Estimates, from a fitted model

# ML-estimated Debye temperature [kelvin]
Pt0.2As0.8 is 330
Ru4Co3NaO12 is 510
Na0.25Al0.98Si1.75Ga0.014 is 480
CaN [P63/mmc] is 460
Ce0.6Sm0.4 is 140
Ce4IrGe is 170
Sn4CoMgO10 is 500
Sb1.75As0.25Te3 is 170
ReCa2HN4 is 350
NdSn2Cu2 [I4/mmm] is 270
FeInEr2 is 220
SrAs4Ag2O12 [P4/nbm] is 330
Au3Sr is 170
CuRh2Se3.41Te0.59 is 190
LaSr0.48Ba0.52NiO4 is 370
Ni4DyAs12 is 340